Crystal, Space group, Functional, Electronic dielectric constant
LiAlO2, R-3m, ML-r2SCAN, 2.89
CaMg2As2, P-3m1, ML-HSE06, 7.66